triclinic C₆H₆CdINO₃ (P1̄, no. 2), neutral V_O, O-rich limit
functional: ML-r2SCAN meta-GGA
E_f: 3.3 eV

orthorhombic titanium germanide (Ti₃Ge) (Cmcm, no. 63), neutral V_Ti, Ti-rich limit
functional: ML-DFT (PBEsol)
E_f: 2.1 eV

tetragonal osmium gallium phosphide (OsGaP) (P4/nmm, no. 129), neutral V_Ga, Ga-rich limit
functional: ML-r2SCAN meta-GGA
E_f: 1.6 eV

orthorhombic hafnium lanthanum arsenide (HfLaAs) (Pnma, no. 62), neutral V_La, La-rich limit
functional: ML-r2SCAN meta-GGA
E_f: 2.1 eV